Surrogate-model predictions

Formula & Space group & Case & Method & Result \\
\hline
ZrO2 & P42/nmc & Ge_int in charge state +4, tetragonal & ML-predicted r2SCAN & diffusion barrier 2.44 eV \\
ZnTe & F-43m & C on Te moving with a neighbouring V_Te [-2], zinc-blende & ML-HSE06 & migration enthalpy 2.23 eV \\
3C-SiC & - & 0 state of Re_Si–V_Si pair & estimated r2SCAN & energy barrier for diffusion (excluding formation) 4.47 eV \\
HfO2 & - & N_i, q = +3, polar orthorhombic & ML-estimated r2SCAN & migration barrier 0.93 eV \\